Approximate values from a learned model for known or invented materials (not first-principles results).

amorphous La74Si26 oxide was studied in ML-r2SCAN with HSE06's shift (remark: a learned potential made the glass; this method failed a lab check), where its predicted band gap energy by the Tauc method equals 5.48 eV.
A (100)-oriented surface of monoclinic MgSb2 in P21/c was studied in ML-PBEsol, where its surface energy per unit area equals 0.37 J m-2.
Vacancy-mediated yttrium self-diffusion in cubic Y3Sc5O12 in Ia-3d (ion charge: 3, path: the easiest) was studied in ML-r2SCAN on a learned potential's paths, where its migration barrier equals 2.58 eV.
Within ML-r2SCAN+rVV10, R-3m PtCoO2(0001) on Pm-3m SrMg(100) (remark: this method failed a lab check) is found to have a W_sep of 5.06 J m-2.
amorphous Ga19S81 (at.%) was studied in ML-HSE06 (remark: a learned potential made the glass), where its predicted bandgap energy with band tails omitted equals 2.35 eV.
Within ML-r²SCAN, crystalline V3MoN4 on amorphous Al2O3 with 4.5 O/nm² between them (remark: a learned potential made the glass) is found to have a work of adhesion W_ad for rigid separation of 2.89 J m-2.
Within ML-r²SCAN, tetragonal Sr4P2O in I4/mmm (remark: without LO-TO splitting) is found to have an ω_max(Γ) of 384 cm-1.
Within ML-r²SCAN, monoclinic Ag2MgGeSe4 in Pc (temperature: 300) is found to have a lattice contribution to the thermal conductivity at room temperature (directional average, single isotope per element, r2SCAN + BTE) of 0.44 W m⁻¹ K⁻¹.
tetragonal Pd9RhZn2 in P4/mmm was studied in ML-r²SCAN, where its ΔH_f equals -0.19 eV/atom.
Within ML-r²SCAN, monoclinic InWO3 in P21/c is found to have a bulk modulus of 134 GPa.
amorphous Si8Sb25Te58S9 (at.%) was studied in ML-r2SCAN+D3 (remark: a learned potential made the glass), where its formation energy per atom equals -0.05 eV/atom.
Within ML-HSE06 + SOC, Si0.03125Ge0.96875/Al0.0625Ga0.9375As on Ge(110) (remark: this method failed a lab check) is found to have a conduction band step from Si0.03125Ge0.96875 to Al0.0625Ga0.9375As of 0.04 eV.
triclinic CaNi3V4O12 in P1 was studied in ML-r2SCAN+U and HSE06, where its ε_∞ equals 6.24.
the cubic Ge (100)/BeAs (010) [Pbca] heterojunction was studied in ML-r2SCAN+rVV10 with HSE06 band edges, where its valence band step from BeAs to Ge equals 0.52 eV.
A (10-14)-oriented surface of rhombohedral MgRh4Sn2 in R-3m was studied in ML-r²SCAN, where its work function φ equals 4.31 eV.
The point defect N_Ge in monoclinic GeSeS in P21/c was studied in ML-r2SCAN+rVV10 with HSE06 band edges (remark: further charges may be stable), where its (0/-) thermodynamic transition level above the valence band edge equals 1.34 eV.